Values estimated by a neural network for possibly hypothetical materials (not calculations).

Calculations on the (100) face of Nb7B2 (niobium boride) in P4/m with ML-r2SCAN meta-GGA yield a surface energy of 2.70 J m⁻².
With ML-r2SCAN meta-GGA, we obtain for the (210) face of V-Mo-Pt compound VMoPt14 in P4/mmm a surface energy of 2.06 J m⁻².
With ML-RPBE, we obtain for the (10-1) face of Pt-Au-Sn compound PtAu2Sn4 in C2/m a surface energy of 0.44 J m⁻².
With ML-r2SCAN+rVV10, we obtain for the (100) face of Cs-Hf-Bi compound CsHf11Bi3 in C2/m a surface energy of 0.22 J m⁻².
With ML-r2SCAN meta-GGA, we obtain for the (111) ordered Ta0.1875Nb0.8125 surface in Amm2 a surface energy of 2.46 J m⁻².
With ML-r2SCAN meta-GGA, we obtain for the (120) face of AgHfSe2 (silver hafnium selenide) in Cm a surface energy of 0.35 J m⁻².
Calculations on the (110) face of Sc3AuO (scandium gold oxide) in I4/mcm with ML-r2SCAN meta-GGA yield a surface energy of 1.63 J m⁻².
With ML-r2SCAN meta-GGA, we obtain for the (20-25) surface of LuAl3Fe6Si5 in R-3m a surface energy of 1.95 J m⁻².
With ML-r2SCAN meta-GGA, we obtain for the (131) face of Sc-Zn-In compound Sc11Zn4In9 in Cmmm a surface energy of 1.24 J m⁻².
With ML-r2SCAN meta-GGA, we obtain for the (10-2) Rb2Be(SO4)2·2H2O surface in P21/c a surface energy of 0.24 J m⁻².
Calculations on the (11-20) BiGeSe3 surface in R-3 with ML-r2SCAN+D4 yield a surface energy of 0.44 J m⁻².
With ML-r2SCAN+rVV10, we obtain for the (11-1) face of Ca3Sc3P5 (calcium scandium phosphide) in P-1 a surface energy of 0.91 J m⁻².
Calculations on the (0001) face of Mg-Be compound Mg2Be17 in R-3m with ML-r2SCAN+rVV10 yield a surface energy of 1.90 J m⁻².
Calculations on the (01-18) surface of Sr2Mg2As2Te in R-3m with ML-r2SCAN+rVV10 yield a surface energy of 0.66 J m⁻².
With ML-r2SCAN meta-GGA, we obtain for the (112) face of ZrZn2As (zirconium zinc arsenide) in P4/mmm a surface energy of 0.74 J m⁻².
Calculations on the (011) SbO5P surface in P212121 with ML-r2SCAN meta-GGA yield a surface energy of 1.28 J m⁻².
With ML-r2SCAN meta-GGA, we obtain for the (110) face of Sr4OsN4 (strontium osmium nitride) in P-1 a surface energy of 0.72 J m⁻².
With ML-r2SCAN+rVV10, we obtain for the (110) surface of BaLaTa2Fe4As2 in Fm-3m a surface energy of 1.21 J m⁻².
With ML-r2SCAN meta-GGA, we obtain for the (331) TeCu3 surface in Fm-3m a surface energy of 0.32 J m⁻².
With ML-r2SCAN meta-GGA, we obtain for the (010) face of K2TiGe2 (potassium titanium germanide) in Ibam a surface energy of 0.19 J m⁻².
Calculations on the (001) surface of As2O3 in P-1 with ML-r2SCAN+rVV10 yield a surface energy of 0.15 J m⁻².
Calculations on the (0001) surface of Ag3GeTe3 in R-3 with ML-r2SCAN meta-GGA yield a surface energy of 0.18 J m⁻².
Calculations on the (10-13) face of YRe3C2 (yttrium rhenium carbide) in P63/mmc with ML-DFT (PBEsol) yield a surface energy of 2.58 J m⁻².
With ML-r2SCAN+rVV10, we obtain for the (2-1-12) Bi6EuGe5S15 surface in P31m a surface energy of 0.43 J m⁻².
With ML-r2SCAN+rVV10, we obtain for the (11-1) Sr6P2NS surface in P21/c a surface energy of 0.61 J m⁻².
Calculations on the (111) surface of AgGaO2 in Pna21 with ML-r2SCAN meta-GGA yield a surface energy of 1.02 J m⁻².
With ML-r2SCAN meta-GGA, we obtain for the (102) face of Ca2CrVO6 (calcium chromium vanadium oxide) in P21/c a surface energy of 1.31 J m⁻².
With ML-r2SCAN meta-GGA, we obtain for the (010) surface of KNbO2(SO4)·H2O in P21/c a surface energy of 0.33 J m⁻².
Calculations on the (111) surface of LiGa6As9 in F-43m with ML-r2SCAN meta-GGA yield a surface energy of 0.49 J m⁻².
Calculations on the (11-20) Cd4TeO3 surface in R3m with ML-r2SCAN+rVV10 yield a surface energy of 0.53 J m⁻².
Calculations on the (111) surface of TaCo3 in Pm-3m with ML-r2SCAN meta-GGA yield a surface energy of 2.64 J m⁻².
Calculations on the (110) face of Ba-Ca-Cd compound Ba2CaCd in P4mm with ML-r2SCAN meta-GGA yield a surface energy of 0.42 J m⁻².